Rough figures, taken from calculations and perturbed at random

approximate hybrid DFT (HSE06) run on HfZrO4 (space group Pc), C on O's site next to N on O's site, an ordered alloy (remark: a level of C_O–N_O may be missing) finished: binding energy Eb (C_O^{-2} + N_O^{-1} -> (C_O-N_O)^{-3}, isolated defects minus complex) = 0.3 eV
approximate hybrid DFT (HSE06) run on alpha-gallium mononitride, defect pair of a Mn-for-Ga substitution and an interstitial Li atom finished: binding energy Eb (Mn_Ga^{-1} + Li_i^{+1} -> (Mn_Ga-Li_i)^{0}, isolated defects minus complex) = 0.08 eV
approximate hybrid DFT (HSE06) run on diamond cubic Si (space group Fd-3m), Ga on Si's site next to interstitial Na finished: binding energy Eb (neutral defects, isolated defects minus complex) = 2.14 eV
approximate hybrid DFT (HSE06) run on ferroelectric orthorhombic hafnium(IV) oxide, defect pair of an O vacancy defect and an interstitial H atom finished: binding energy Eb (Vac_O^{0} + H_i^{-1} -> (Vac_O-H_i)^{-1}, isolated defects minus complex) = 0.85 eV
approximate hybrid DFT (HSE06) run on zirconium(IV) silicate (space group #141), defect pair of an Al-for-Si substitution and a N-for-O substitution (remark: Al_Si–N_O(+4) has rearranged away from the named sites; N_O(+5) can rearrange into a lower defect; N_O(+5) may not be converged; the host may rearrange around N_O(+5)) finished: binding energy Eb (Al_Si^{-1} + N_O^{+5} -> (Al_Si-N_O)^{+4}, isolated defects minus complex) = 4.31 eV
approximate hybrid DFT (HSE06) run on cubic diindium trioxide, defect pair of a N-for-O substitution and an In vacancy defect finished: ε(+4/+2) − Ev = 1.23 eV
approximate hybrid DFT (HSE06) run on 4H-carborundum, defect pair of a Ge-for-Si substitution and a vanadium-for-Si substitution finished: ε(+1/0) − Ev = 1.24 eV
approximate hybrid DFT (HSE06) run on m-zirconium(IV) oxide, defect pair of a F-for-O substitution and an interstitial F atom (remark: F_O–F_i(+2) can rearrange into a lower defect; F_O–F_i can rearrange into a lower defect) finished: ε(+2/+1) − Ev = 0.58 eV
approximate hybrid DFT (HSE06) run on wurtzite aluminium nitride (space group #186), defect pair of a Zr-for-Al substitution and a N vacancy defect finished: binding energy Eb (Zr_Al^{0} + Vac_N^{0} -> (Zr_Al-Vac_N)^{0}, isolated defects minus complex) = 2.1 eV
approximate hybrid DFT (HSE06) run on monoclinic gallium sesquioxide, defect pair of a Zr-for-Ga substitution and a Ga vacancy defect (remark: the host may rearrange around Zr_Ga–v_Ga(+1); Zr_Ga–v_Ga can rearrange into a lower defect) finished: ε(+1/0) − Ev = 2.02 eV
approximate hybrid DFT (HSE06) run on θ-aluminum(III) oxide, defect pair of a Si-for-Al substitution and an Al vacancy defect (remark: the host may rearrange around Si_Al–v_Al(0)) finished: binding energy Eb (neutral defects, isolated defects minus complex) = 5.44 eV
approximate DFT (r2SCAN) run on Mo (space group Im-3m), Ni migration by the vacancy mechanism, bcc, on Mo's site, paired with a vacancy of Mo finished: migration barrier for 3D diffusion = 1.75 eV
approximate hybrid DFT (HSE06) run on WS2 (space group P63/mmc), B migration by the interstitial mechanism, bulk 2H, charge -1 finished: (0 0 1) in-plane migration barrier = 1.39 eV
approximate hybrid DFT (HSE06) run on rutile SnO2 (space group P42/mnm), Ga on Sn's site next to Zn on Sn's site (remark: the host may rearrange around Ga_Sn–Zn_Sn(0)) finished: binding energy Eb (Ga_Sn^{0} + Zn_Sn^{0} -> (Ga_Sn-Zn_Sn)^{0}, isolated defects minus complex) = 1.27 eV
approximate hybrid DFT (HSE06) run on tetragonal tin(II) oxide (space group #129), diffusion of interstitial Co, q=+1, unpaired electrons: 2 finished: (0 0 1) in-plane migration barrier = 0.23 eV
approximate hybrid DFT (HSE06) run on diamond-cubic germanium (space group #227), defect pair of a substitutional Bi atom and a substitutional Bi atom finished: binding energy Eb (Fermi energy at the conduction band edge, isolated defects minus complex) = 0.06 eV
approximate hybrid DFT (HSE06) run on TiO2 (space group P42/mnm), C migration by the interstitial mechanism, rutile, charge +4 finished: migration barrier along [0 0 1] = 0.78 eV
approximate hybrid DFT (HSE06) run on LaAlO3 (space group R-3c), N migration by the vacancy mechanism, rhombohedral, on O's site, paired with a vacancy of O, charge +1 finished: migration barrier for 3D diffusion = 1.66 eV
approximate hybrid DFT (HSE06) run on quartz (silicon(IV) oxide) (space group #154), oxygen divacancy (remark: v_O–v_O(+4) may not be converged) finished: binding energy Eb (Vac_O^{+2} + Vac_O^{+2} -> (Vac_O-Vac_O)^{+4}, isolated defects minus complex) = 0.76 eV
approximate hybrid DFT (HSE06) run on beta-trisilicon tetranitride (space group #176), defect pair of a Mg-for-Si substitution and a Ti-for-Si substitution finished: ε(−1/−2) − Ev = 1.28 eV
approximate hybrid DFT (HSE06) run on cuprite (red copper oxide), defect pair of a Cl-for-O substitution and an interstitial H atom (remark: the host may rearrange around Cl_O(-1); the host may rearrange around H_i(-1)) finished: binding energy Eb (Fermi energy at the conduction band edge, isolated defects minus complex) = 0.95 eV
approximate hybrid DFT (HSE06) run on zinc-blende boron monoarsenide (space group #216), diffusion of interstitial H, q=-1 finished: migration barrier for 3D diffusion = 0.86 eV
approximate hybrid DFT (HSE06) run on wurtzite BeO (space group P63mc), vacancy of Be next to interstitial H finished: binding energy Eb (Vac_Be^{-2} + H_i^{+1} -> (Vac_Be-H_i)^{-1}, isolated defects minus complex) = 3.45 eV
approximate hybrid DFT (HSE06) run on B3 aluminium arsenide, defect pair of an O-for-As substitution and an Al vacancy defect finished: ε(+1/0) − Ev = 0.22 eV